Estimates for ideal, clean interfaces

## orthorhombic PtGe(001) on cubic TiC(100)
estimated r2SCAN+rVV10 results
work of separation: 2.25 J/m²

## tetragonal AlInP$_2$(100) [zincblende (110)] on half-Heusler VFeSb(110)
estimated r2SCAN+rVV10 results
work of separation: 2.58 J/m²

## Ta(110) on PbF2(110) (fluorite structure)
estimated r2SCAN+rVV10 results
remark: this method failed a lab check: a work of adhesion's change between two substrates
work of separation: 1.6 J/m²

## thortveitite-type In$_2$Si$_2$O$_7$(010) on rhombohedral SrCN$_2$(01$\bar{1}$2)
estimated r2SCAN+rVV10 results
work of separation: 1.19 J/m²

## Pt(111)/berlinite-structured AlPO$_4$(10$\bar{1}$2)
estimated r2SCAN+rVV10 results
remark: this method failed a lab check: a work of adhesion's change between two substrates
work of separation: 0.72 J/m²

## V(110) on GaN(11−20) (wurtzite structure)
estimated r2SCAN+rVV10 results
remark: this method failed its lab check
work of separation: 3.43 J/m²

## P42/mnm Ti2N(110) on I4/m Hf5Te4(110)
estimated r2SCAN+rVV10 results
work of separation: 2.19 J/m²

## Mg(0001)/lithiophosphate-structured Li$_3$PO$_4$(110)
estimated r2SCAN+rVV10 results
remark: this method failed a lab check: a work of adhesion's change between two substrates
work of separation: 0.39 J/m²

## hexagonal Pt$_2$B(0001) on trigonal PtSe$_2$(0001)
estimated r2SCAN+rVV10 results
work of separation: 1.09 J/m²

## P-6m2 MoP(10-10) on Fm-3m HoAs(100)
estimated r2SCAN+rVV10 results
work of separation: 1.35 J/m²

## L12 ThRh$_3$(111) on rhombohedral La$_4$Ti$_3$O$_{12}$(0001)
estimated r2SCAN+rVV10 results
remark: this method failed a lab check: work of separation
work of separation: 1.95 J/m²

## Cmcm NiB(010) on R-3m LiRhO2(10-14)
estimated r2SCAN+rVV10 results
remark: this method failed a lab check: work of separation
work of separation: 2.7 J/m²

## hexagonal Ta$_3$AlC$_2$(0001) on tetragonal Nb$_4$N$_5$(100)
estimated r2SCAN+rVV10 results
work of separation: 3.78 J/m²

## rhombohedral Ni$_3$C(01$\bar{1}$2) on bcc Nb(110)
estimated r2SCAN+rVV10 results
work of separation: 4.49 J/m²

## hexagonal Sr(0001) on C15 ScNi$_2$(111)
estimated r2SCAN+rVV10 results
work of separation: 2.27 J/m²

## orthorhombic SrGd$_2$O$_4$(100) on orthorhombic SrZnO$_2$(001)
estimated r2SCAN+rVV10 results
work of separation: 1.06 J/m²

## B2 PrMg(100) on D03 LaMg$_3$(100)
estimated r2SCAN+rVV10 results
work of separation: 1.81 J/m²

## Fm-3m MgO(100) on I4/mmm K2MgH4(001)
estimated r2SCAN+rVV10 results
work of separation: 0.42 J/m²

## Ir(001) on Pd2Si(11−21) (Fe2P structure)
estimated r2SCAN+rVV10 results
remark: this method has passed no lab check, and failed one on pairs that react
work of separation: 4.33 J/m²

## tetragonal FePt(001) on hexagonal MoN(10$\bar{1}$0)
estimated r2SCAN+rVV10 results
work of separation: 4.09 J/m²

## stannite Ag$_2$ZnSnS$_4$(001) on cubic KMgF$_3$(100)
estimated r2SCAN+rVV10 results
work of separation: 0.47 J/m²

## rhombohedral Sb$_2$Te$_3$(0001) on zinc-blende AlSb(111)A
estimated r2SCAN+rVV10 results
work of separation: 0.55 J/m²

## orthorhombic PtGe(001) on tetragonal WSi$_2$(110)
estimated r2SCAN+rVV10 results
work of separation: 2.54 J/m²

## Pmmn Cu3Al(100) on F-43m GaSb(111)B
estimated r2SCAN+rVV10 results
remark: this method failed a lab check: work of separation
work of separation: 1.37 J/m²

## tetragonal Nb$_5$Si$_3$(110) on bcc W(110)
estimated r2SCAN+rVV10 results
work of separation: 5.04 J/m²

## tetragonal MnO$_2$(110) on TiO$_2$(110) (P4$_2$/mnm)
estimated r2SCAN+rVV10 results
work of separation: 2.57 J/m²

## hexagonal Co(10$\bar{1}$0) on cubic ScNiSb(100)
estimated r2SCAN+rVV10 results
remark: this method failed a lab check: work of separation
work of separation: 2.54 J/m²

## hexagonal Cr$_2$AlC(0001) on cubic Pd$_3$Sn(100)
estimated r2SCAN+rVV10 results
work of separation: 4.84 J/m²

## Pnma BaCu2S2(001) on Fddd RuGa2(001)
estimated r2SCAN+rVV10 results
work of separation: 2.14 J/m²

## orthorhombic Ta$_5$B$_6$(010) on α-Ga(001)
estimated r2SCAN+rVV10 results
work of separation: 2.67 J/m²

## hexagonal BaAg$_5$(10$\bar{1}$0) on rhombohedral GeTe(11$\bar{2}$0)
estimated r2SCAN+rVV10 results
remark: this method failed a lab check: work of separation
work of separation: 1.16 J/m²

## cubic NiAl(110) on hexagonal WS$_2$(0001)
estimated r2SCAN+rVV10 results
remark: this method failed a lab check: work of separation
work of separation: 0.42 J/m²